Surrogate-model predictions

{"compound": "β-Ga2O3", "space_group": "C2/m", "system": "complex of a missing oxygen atom and a gallium interstitial", "method": "ML-estimated HSE06", "remark": "shallow levels aren't counted", "E_C − ε(+5/+3) [eV]": 2.71}
{"compound": "SiGe, ordered as zinc blende (the real alloy is random)", "system": "Cu on Ge's site next to P on Si's site", "method": "surrogate HSE06", "remark": "shallow levels aren't counted", "transition level below conduction band (0/-1) [eV]": 0.7}
{"compound": "wurtzite ZnO", "system": "Sb-on-Zn substitution with one F atom in place of a host O atom as its nearest neighbour", "method": "ML-estimated HSE06", "remark": "shallow levels aren't counted", "E_C − ε(+2/+1) [eV]": 0.45}
{"compound": "HfZrO4", "space_group": "Pc", "system": "one Cr atom in an interstitial position immediately neighbouring Re on the Hf sublattice, an ordered alloy", "method": "surrogate HSE06", "remark": "shallow levels aren't counted", "+1/0 level below the conduction band minimum [eV]": 1.83}
{"compound": "cubic AlAs", "system": "nearest-neighbour pair of one Si atom in place of a host Al atom and the Na_Al substitutional defect", "method": "surrogate HSE06", "remark": "shallow levels aren't counted", "depth of the +1/0 level below the CBM [eV]": 1.86}
{"compound": "zinc-blende ZnS", "space_group": "F-43m", "system": "Ge_Zn substitutional defect adjacent to the Cr interstitial", "method": "ML-HSE06", "remark": "shallow levels aren't counted", "CBM-referenced depth of ε(+3/+2) [eV]": 2.52}
{"compound": "molybdenite (MoS2)", "space_group": "P63/mmc", "system": "Cl at a site normally held by S immediately neighbouring one W atom in place of a host Mo atom", "method": "ML-estimated HSE06", "remark": "shallow levels aren't counted", "+1/0 thermodynamic level below the CBM [eV]": 0.62}
{"compound": "anatase TiO2", "space_group": "I41/amd", "system": "Si on Ti's site next to Ti on O's site", "method": "surrogate HSE06", "remark": "shallow levels aren't counted", "E_C − ε(+4/+2) [eV]": 0.63}
{"compound": "zinc-blende GaAs", "space_group": "F-43m", "system": "sodium at a gallium site paired with a nickel atom at an interstitial site", "method": "surrogate HSE06", "remark": "shallow levels aren't counted", "distance of the -1/-2 level below the conduction band [eV]": 0.57}
{"compound": "alpha-quartz SiO2", "space_group": "P3221", "system": "complex of the C_Si substitutional defect and P on the O sublattice at nearest-neighbour separation", "method": "surrogate HSE06", "remark": "shallow levels aren't counted", "+3/+2 level below the conduction band minimum [eV]": 7.04}
{"compound": "tetragonal rutile SnO2", "system": "complex of the Cr_i defect and the Be_Sn substitutional defect at nearest-neighbour separation", "method": "ML-estimated HSE06", "remark": "shallow levels aren't counted", "distance of the +1/0 level below the conduction band [eV]": 0.42}
{"compound": "h-BN", "space_group": "P63/mmc", "system": "Lu_B-Na_i pair", "method": "ML-estimated HSE06", "remark": "shallow levels aren't counted", "0/-1 level below the conduction band minimum [eV]": 0.57}
{"compound": "hexagonal GaN", "system": "interstitial N atom in the first coordination shell of substitutional Te on the N site", "method": "ML-HSE06", "remark": "shallow levels aren't counted", "transition level below conduction band (+4/+2) [eV]": 2.77}
{"compound": "diamond cubic Si", "space_group": "Fd-3m", "system": "V_Si-Cu_i pair", "method": "estimated HSE06", "remark": "shallow levels aren't counted", "E_C − ε(+1/0) [eV]": 0.91}
{"compound": "α-BeO", "system": "single Ti atom replacing Be as a nearest neighbour of the Ni interstitial", "method": "estimated HSE06", "remark": "shallow levels aren't counted", "E_C − ε(+2/+1) [eV]": 5.82}
{"compound": "bulk 2H-WSe2", "system": "Mg_W substitutional defect in the first coordination shell of Sn on the W sublattice", "method": "ML-predicted HSE06", "remark": "shallow levels aren't counted", "-1/-2 level below the conduction band minimum [eV]": 0.94}
{"compound": "3C-SiC", "space_group": "F-43m", "system": "B on Si's site next to Co on C's site", "method": "ML-HSE06", "remark": "shallow levels aren't counted", "energy of the +1/0 transition below the conduction band bottom [eV]": 1.19}
{"compound": "β-Si3N4", "system": "C_i interstitial paired with a Mn interstitial", "method": "ML-predicted HSE06", "remark": "shallow levels aren't counted", "distance of the +1/0 level below the conduction band [eV]": 2.94}
{"compound": "monoclinic HfO2", "system": "Nb on Hf's site next to interstitial F", "method": "estimated HSE06", "remark": "shallow levels aren't counted", "energy of the +1/0 transition below the conduction band bottom [eV]": 4.79}
{"compound": "cubic diamond (C)", "system": "tin on the carbon site beside niobium on the carbon site", "method": "ML-HSE06", "remark": "shallow levels aren't counted", "transition level below conduction band (0/-1) [eV]": 1.38}
{"compound": "hexagonal La2O3", "system": "Ge_La-K_i complex", "method": "ML-HSE06", "remark": "shallow levels aren't counted", "transition level below conduction band (0/-2) [eV]": 1.04}
{"compound": "bixbyite In2O3", "system": "As on O's site next to K on In's site", "method": "ML-HSE06", "remark": "shallow levels aren't counted", "+3/+1 transition level relative to the CBM (downward) [eV]": 1.02}
{"compound": "rutile GeO2", "system": "substitutional Y on the Ge site with a single F atom replacing O as its nearest neighbour", "method": "estimated HSE06", "remark": "shallow levels aren't counted", "CBM-referenced depth of ε(+1/0) [eV]": 3.41}
{"compound": "InGaZnO4", "space_group": "P2/m", "system": "B_Zn-Se_O complex, an ordered alloy", "method": "ML-predicted HSE06", "remark": "shallow levels aren't counted", "ε(+5/+3) measured down from the conduction band edge [eV]": 2.74}